Neural-network predictions for materials that may not exist (not first-principles results).

We ran ML-r2SCAN on LuAu2ScSe2S2 in Pmc21 and found that its mean electron effective mass is 0.91 m_e.
We ran ML-r²SCAN+rVV10 on YGaS3 in Ama2 and found that its mean electron effective mass is 0.62 m_e.
When monoclinic Mg6ScCr4F23 in C2/c is calculated with ML-r²SCAN+U, the mean electron effective mass is 16.9 m_e.
When BaCd(SeO3)2 in Pnma is calculated with ML-r2SCAN, the mean electron effective mass is 1.66 m_e.